# Approximate values from a learned model for possibly hypothetical materials (not calculations)

amorphous SiO2/HfO2 interface modified by an oxide layer of 75 at.% Pr and 25 at.% Bi on a cation basis | ML-r²SCAN (remark: a learned potential made the glass; this method failed a lab check; the HfO2 is largely crystalline) | threshold shift: -0.68 V
In8BiAs7 [F-43m], neutral In vacancy, In-rich | ML-r²SCAN | formation energy: 2.8 eV
NbTe4 (100) on top of CaS (100) | ML-r²SCAN+rVV10 (remark: this method failed a lab check) | work of separation: 0.3 J/m²
PuRh2Si2 [I4/mmm], interstitial Rh (Rh(i)) diffusion, path: the easiest | ML-r²SCAN on a learned potential's paths | migration barrier: 1.1 eV